Formula; Functional; Remark; Result
interface of InAsP (P fraction 0.1875) with GaSb, (001) orientation, at the in-plane lattice constant of In₀.₆₂₅Al₀.₃₇₅As; ML-HSE06+SOC; this method failed a lab check; conduction band lineup (GaSb measured from InAs₀.₈₁₂₅P₀.₁₈₇₅) 0.95 eV
ZnSe0.625Te0.375/In0.3125Al0.6875As0.75P0.25 on Al0.375Ga0.625Sb(001); ML-HSE06+SOC; this method failed a lab check; conduction band lineup (In₀.₃₁₂₅Al₀.₆₈₇₅As₀.₇₅P₀.₂₅ measured from ZnSe₀.₆₂₅Te₀.₃₇₅) 0.05 eV
interface of GaAsSb (Sb fraction 0.9375) with Al₀.₆₂₅Ga₀.₃₇₅As₀.₆₈₇₅Sb₀.₃₁₂₅, (001) orientation, at the in-plane lattice constant of InAs; ML-HSE06+SOC; this method failed a lab check; conduction band lineup (Al₀.₆₂₅Ga₀.₃₇₅As₀.₆₈₇₅Sb₀.₃₁₂₅ measured from GaAs₀.₀₆₂₅Sb₀.₉₃₇₅) 0.11 eV
ZnO/In0.25Al0.375Ga0.375N on AlN(0001); ML-HSE06+SOC; this method failed a lab check; conduction band lineup (In₀.₂₅Al₀.₃₇₅Ga₀.₃₇₅N measured from ZnO) 0.09 eV
interface of Al₀.₇₅Ga₀.₂₅As₀.₃₁₂₅Sb₀.₆₈₇₅ with In₀.₁₂₅Ga₀.₈₇₅As₀.₃₁₂₅Sb₀.₆₈₇₅, (110) orientation, at the in-plane lattice constant of InAs; ML-HSE06+SOC; this method failed a lab check; conduction band lineup (In₀.₁₂₅Ga₀.₈₇₅As₀.₃₁₂₅Sb₀.₆₈₇₅ measured from Al₀.₇₅Ga₀.₂₅As₀.₃₁₂₅Sb₀.₆₈₇₅) -0.75 eV
Al0.1875Ga0.8125Sb/Al0.125Ga0.875Sb on InAs0.6875Sb0.3125(001); ML-HSE06+SOC; this method failed a lab check; conduction band lineup (Al₀.₁₂₅Ga₀.₈₇₅Sb measured from Al₀.₁₈₇₅Ga₀.₈₁₂₅Sb) -0.06 eV
interface of InAs with InAlAs (In fraction 0.8125), (110) orientation, at the in-plane lattice constant of InAs₀.₇₅P₀.₂₅; ML-HSE06+SOC; this method failed a lab check; conduction band lineup (In₀.₈₁₂₅Al₀.₁₈₇₅As measured from InAs) 0.20 eV
interface of HgMgS (Hg fraction 0.6875) with InAlAs (In fraction 0.8125), (110) orientation, at the in-plane lattice constant of InP; ML-HSE06+SOC; this method failed a lab check; conduction band lineup (In₀.₈₁₂₅Al₀.₁₈₇₅As measured from Hg₀.₆₈₇₅Mg₀.₃₁₂₅S) 0.47 eV
In0.3125Ga0.6875As0.75P0.25/Hg0.25Cd0.75S0.125Se0.875 on GaAs(001); ML-HSE06+SOC; this method failed a lab check; conduction band lineup (Hg₀.₂₅Cd₀.₇₅S₀.₁₂₅Se₀.₈₇₅ measured from In₀.₃₁₂₅Ga₀.₆₈₇₅As₀.₇₅P₀.₂₅) -0.70 eV
interface of InAs with In₀.₈₇₅Al₀.₁₂₅As₀.₆₂₅Sb₀.₃₇₅, (110) orientation, at the in-plane lattice constant of In₀.₁₈₇₅Ga₀.₈₁₂₅Sb; ML-HSE06+SOC; this method failed a lab check; conduction band lineup (In₀.₈₇₅Al₀.₁₂₅As₀.₆₂₅Sb₀.₃₇₅ measured from InAs) 0.41 eV
interface of Ge with Al₀.₆₈₇₅Ga₀.₃₁₂₅As₀.₈₁₂₅Sb₀.₁₈₇₅, (110) orientation, at the in-plane lattice constant of Ge; ML-HSE06+SOC; this method failed a lab check; conduction band lineup (Al₀.₆₈₇₅Ga₀.₃₁₂₅As₀.₈₁₂₅Sb₀.₁₈₇₅ measured from Ge) 0.04 eV
interface of CdTe with HgCdTe (Hg fraction 0.125), (001) orientation, at the in-plane lattice constant of CdTe; ML-HSE06+SOC; this method failed a lab check; conduction band lineup (Hg₀.₁₂₅Cd₀.₈₇₅Te measured from CdTe) -0.17 eV
interface of In₀.₅Al₀.₅As₀.₃₇₅P₀.₆₂₅ with HgCdS (Hg fraction 0.125), (110) orientation, at the in-plane lattice constant of GaAs; ML-HSE06+SOC; this method failed a lab check; conduction band lineup (Hg₀.₁₂₅Cd₀.₈₇₅S measured from In₀.₅Al₀.₅As₀.₃₇₅P₀.₆₂₅) -0.86 eV
interface of ZnCdSe (Zn fraction 0.875) with ZnSeTe (Te fraction 0.25), (001) orientation, at the in-plane lattice constant of Zn₀.₈₇₅Cd₀.₁₂₅Se; ML-HSE06+SOC; this method failed a lab check; conduction band lineup (ZnSe₀.₇₅Te₀.₂₅ measured from Zn₀.₈₇₅Cd₀.₁₂₅Se) 0.21 eV
interface of InGaSb (In fraction 0.5625) with InAlSb (In fraction 0.1875), (001) orientation, at the in-plane lattice constant of In₀.₈₁Al₀.₁₉As; ML-HSE06+SOC; this method failed a lab check; conduction band lineup (In₀.₁₈₇₅Al₀.₈₁₂₅Sb measured from In₀.₅₆₂₅Ga₀.₄₃₇₅Sb) 0.37 eV
interface of InAlAs (In fraction 0.5625) with CdSSe (Se fraction 0.9375), (001) orientation, at the in-plane lattice constant of GaSb; ML-HSE06+SOC; this method failed a lab check; conduction band lineup (CdS₀.₀₆₂₅Se₀.₉₃₇₅ measured from In₀.₅₆₂₅Al₀.₄₃₇₅As) -0.30 eV
interface of InGaAs (In fraction 0.4375) with Al₀.₂₅Ga₀.₇₅As₀.₇₅P₀.₂₅, (001) orientation, at the in-plane lattice constant of GaAs; ML-HSE06+SOC; this method failed a lab check; conduction band lineup (Al₀.₂₅Ga₀.₇₅As₀.₇₅P₀.₂₅ measured from In₀.₄₃₇₅Ga₀.₅₆₂₅As) 0.64 eV
Al0.875Ga0.125Sb/InAs0.9375P0.0625 on InAs(001); ML-HSE06+SOC; this method failed a lab check; conduction band lineup (InAs₀.₉₃₇₅P₀.₀₆₂₅ measured from Al₀.₈₇₅Ga₀.₁₂₅Sb) -1.34 eV
GaSb/In0.8125Ga0.1875P on InP(001); ML-HSE06+SOC; this method failed a lab check; conduction band lineup (In₀.₈₁₂₅Ga₀.₁₈₇₅P measured from GaSb) -0.50 eV
interface of AlP with ZnSSe (Se fraction 0.0625), (110) orientation, at the in-plane lattice constant of GaAs; ML-HSE06+SOC; this method failed a lab check; conduction band lineup (ZnS₀.₉₃₇₅Se₀.₀₆₂₅ measured from AlP) 0.03 eV
In0.5Ga0.5As/In0.75Al0.25P on InP(001); ML-HSE06+SOC; this method failed a lab check; conduction band lineup (In₀.₇₅Al₀.₂₅P measured from In₀.₅Ga₀.₅As) 0.62 eV
interface of SiGe (Ge fraction 0.96875) with Ge, (110) orientation, at the in-plane lattice constant of GaAs; ML-HSE06+SOC; this method failed a lab check; conduction band lineup (Ge measured from Si₀.₀₃₁₂₅Ge₀.₉₆₈₇₅) 0.01 eV
interface of InGaAs (In fraction 0.4375) with HgZnS (Hg fraction 0.25), (001) orientation, at the in-plane lattice constant of GaAs; ML-HSE06+SOC; this method failed a lab check; conduction band lineup (Hg₀.₂₅Zn₀.₇₅S measured from In₀.₄₃₇₅Ga₀.₅₆₂₅As) 0.09 eV
interface of GaN with In₀.₁₈₇₅Al₀.₅Ga₀.₃₁₂₅N, (10−10) orientation, at the in-plane lattice constant of Al₀.₁₈₇₅Ga₀.₈₁₂₅N; ML-HSE06+SOC; this method failed a lab check; conduction band lineup (In₀.₁₈₇₅Al₀.₅Ga₀.₃₁₂₅N measured from GaN) -0.02 eV
interface of AlGaAs (Al fraction 0.375) with In₀.₁₂₅Al₀.₁₂₅Ga₀.₇₅P, (001) orientation, at the in-plane lattice constant of GaP; ML-HSE06+SOC; this method failed a lab check; conduction band lineup (In₀.₁₂₅Al₀.₁₂₅Ga₀.₇₅P measured from Al₀.₃₇₅Ga₀.₆₂₅As) 0.03 eV
interface of AlGaN (Al fraction 0.5625) with CdZnO (Cd fraction 0.125), (0001) orientation, at the in-plane lattice constant of GaN; ML-HSE06+SOC; this method failed a lab check; conduction band lineup (Cd₀.₁₂₅Zn₀.₈₇₅O measured from Al₀.₅₆₂₅Ga₀.₄₃₇₅N) -1.36 eV
interface of In₀.₁₂₅Al₀.₅₆₂₅Ga₀.₃₁₂₅As with In₀.₅Al₀.₅As₀.₈₇₅Sb₀.₁₂₅, (001) orientation, at the in-plane lattice constant of AlAs₀.₃₇₅Sb₀.₆₂₅; ML-HSE06+SOC; this method failed a lab check; conduction band lineup (In₀.₅Al₀.₅As₀.₈₇₅Sb₀.₁₂₅ measured from In₀.₁₂₅Al₀.₅₆₂₅Ga₀.₃₁₂₅As) -0.14 eV
interface of ZnCdSe (Zn fraction 0.4375) with InAsP (P fraction 0.75), (001) orientation, at the in-plane lattice constant of GaSb; ML-HSE06+SOC; this method failed a lab check; conduction band lineup (InAs₀.₂₅P₀.₇₅ measured from Zn₀.₄₃₇₅Cd₀.₅₆₂₅Se) -0.14 eV
interface of In₀.₅Al₀.₅As₀.₇₅P₀.₂₅ with GaAsSb (Sb fraction 0.5), (001) orientation, at the in-plane lattice constant of AlAs₀.₇₅Sb₀.₂₅; ML-HSE06+SOC; this method failed a lab check; conduction band lineup (GaAs₀.₅Sb₀.₅ measured from In₀.₅Al₀.₅As₀.₇₅P₀.₂₅) -0.09 eV
interface of AlAsP (P fraction 0.3125) with AlGaP (Al fraction 0.875), (110) orientation, at the in-plane lattice constant of GaP; ML-HSE06+SOC; this method failed a lab check; conduction band lineup (Al₀.₈₇₅Ga₀.₁₂₅P measured from AlAs₀.₆₈₇₅P₀.₃₁₂₅) 0.14 eV
ZnSe0.4375Te0.5625/CdSe on Zn0.25Cd0.75Se(001); ML-HSE06+SOC; this method failed a lab check; conduction band lineup (CdSe measured from ZnSe₀.₄₃₇₅Te₀.₅₆₂₅) -1.01 eV
InP/GaAs0.8125P0.1875 on GaAs(001); ML-HSE06+SOC; this method failed a lab check; conduction band lineup (GaAs₀.₈₁₂₅P₀.₁₈₇₅ measured from InP) 0.24 eV